Machine-learning estimates, not calculations

trigonal TiTe$_{2}$ (0001) deposited on tetragonal InGaP$_{2}$ (112) [zincblende (110)] | ML-predicted r2SCAN+rVV10 (remark: this method failed a lab check: work of separation) | W$_{sep}$ 0.26 J/m^2
orthorhombic BaZnOS (110) deposited on rhombohedral NaLuS$_{2}$ (0001) | ML-predicted r2SCAN+rVV10 | W$_{sep}$ 1.11 J/m^2
rhombohedral As (0001) deposited on orthorhombic InVO$_{4}$ (010) | ML-predicted r2SCAN+rVV10 (remark: this method failed a lab check: work of separation) | W$_{sep}$ 0.47 J/m^2
P6222 NbSi2(10-10) on Fddd Ag2SO4(011) | ML-predicted r2SCAN+rVV10 (remark: this method failed a lab check: work of separation) | W$_{sep}$ 2.07 J/m^2
rhombohedral GaGeTe (0001) deposited on orthorhombic TlI (010) | ML-predicted r2SCAN+rVV10 | W$_{sep}$ 0.26 J/m^2
I41/amd Sn(101) on Fm-3m PrH2(111) | ML-predicted r2SCAN+rVV10 | W$_{sep}$ 1.28 J/m^2
hexagonal NbN (10-10) deposited on hexagonal Na$_{3}$Sb (10-10) | ML-predicted r2SCAN+rVV10 (remark: this method failed a lab check: work of separation) | W$_{sep}$ 0.71 J/m^2
orthorhombic CaTiO$_{3}$ (010) deposited on orthorhombic BaCO$_{3}$ (101) | ML-predicted r2SCAN+rVV10 | W$_{sep}$ 0.95 J/m^2
P63/mmc Ti(0001) on I-4 Ti3Ge(110) | ML-predicted r2SCAN+rVV10 | W$_{sep}$ 3.83 J/m^2
orthorhombic Y$_{3}$TaO$_{7}$ (010) deposited on cubic Ca$_{2}$Ta$_{2}$O$_{7}$ (100) | ML-predicted r2SCAN+rVV10 | W$_{sep}$ 1.65 J/m^2
cubic TiRu (100) deposited on orthorhombic Ag$_{2}$SeO$_{4}$ (001) | ML-predicted r2SCAN+rVV10 (remark: this method failed a lab check: work of separation) | W$_{sep}$ 5.17 J/m^2
orthorhombic V$_{6}$Si$_{5}$ (010) deposited on tetragonal MnPt (110) | ML-predicted r2SCAN+rVV10 | W$_{sep}$ 3.74 J/m^2
orthorhombic Sr$_{2}$Nb$_{2}$O$_{7}$ (010) deposited on monoclinic Ba$_{3}$As$_{14}$ (010) | ML-predicted r2SCAN+rVV10 | W$_{sep}$ 0.37 J/m^2
tetragonal IrO$_{2}$ (100) deposited on cubic Cr$_{3}$Si (100) | ML-predicted r2SCAN+rVV10 | W$_{sep}$ 4.69 J/m^2
Fd-3m Si(110) on P-3m1 MgO2H2(0001) | ML-predicted r2SCAN+rVV10 | W$_{sep}$ 0.32 J/m^2
cubic NbRuSb (110) deposited on orthorhombic CaPtO$_{3}$ (110) | ML-predicted r2SCAN+rVV10 | W$_{sep}$ 3.45 J/m^2
P42/mnm CrO2(110) on Fm-3m Au(110) | ML-predicted r2SCAN+rVV10 | W$_{sep}$ 1.34 J/m^2
Ti-terminated CaTiO$_{3}$ (010)–Zn (0001) interface | ML-predicted r2SCAN+rVV10 (remark: this method failed a lab check: a work of adhesion's change between two substrates) | W$_{sep}$ 0.7 J/m^2
cubic Pt (110) deposited on orthorhombic SrZrO$_{3}$ (010) | ML-predicted r2SCAN+rVV10 (remark: this method failed a lab check: work of separation) | W$_{sep}$ 2.11 J/m^2
cubic Pt (100) deposited on orthorhombic Cu$_{2}$SnTe$_{3}$ (010) | ML-predicted r2SCAN+rVV10 | W$_{sep}$ 2.51 J/m^2
rhombohedral YOF (0001) deposited on orthorhombic SrGa$_{2}$Te$_{4}$ (110) | ML-predicted r2SCAN+rVV10 | W$_{sep}$ 0.34 J/m^2
hexagonal NbN (10-10) deposited on tetragonal MnF$_{2}$ (110) | ML-predicted r2SCAN+rVV10 (remark: this method failed a lab check: work of separation) | W$_{sep}$ 1.04 J/m^2
NbN (110)–TiN (001) interface | ML-predicted r2SCAN+rVV10 (remark: this method has passed no lab check, and failed one on pairs that react) | W$_{sep}$ 2.59 J/m^2
tetragonal MoO$_{2}$ (101) deposited on monoclinic SnNb$_{2}$O$_{6}$ (100) | ML-predicted r2SCAN+rVV10 (remark: this method failed a lab check: work of separation) | W$_{sep}$ 0.96 J/m^2
cubic C (110) deposited on orthorhombic Pb$_{3}$O$_{4}$ (100) | ML-predicted r2SCAN+rVV10 | W$_{sep}$ 2.32 J/m^2
Fm-3m Pb(100) on Pm-3m Ti3AlN(100) | ML-predicted r2SCAN+rVV10 | W$_{sep}$ 1.64 J/m^2
I4/mcm Ni2B(110) on P63/m Ti3Se4(10-10) | ML-predicted r2SCAN+rVV10 | W$_{sep}$ 2.24 J/m^2
orthorhombic Pd$_{7}$Se$_{4}$ (100) deposited on cubic YIr$_{2}$ (100) | ML-predicted r2SCAN+rVV10 | W$_{sep}$ 3.47 J/m^2
Pnma La2TiO5(001) on I-42m Cu2WS4(001) | ML-predicted r2SCAN+rVV10 | W$_{sep}$ 0.37 J/m^2
Pt₂Si(101) deposited on Rb₂PtCl₆(100) | ML-predicted r2SCAN+rVV10 (remark: this method failed a lab check: work of separation) | W$_{sep}$ 0.38 J/m^2
tetragonal TiSb$_{2}$ (112) deposited on hexagonal MoN (11-20) | ML-predicted r2SCAN+rVV10 | W$_{sep}$ 2.52 J/m^2
cubic LaTe (100) deposited on tetragonal Hf$_{2}$Si (001) | ML-predicted r2SCAN+rVV10 | W$_{sep}$ 1.81 J/m^2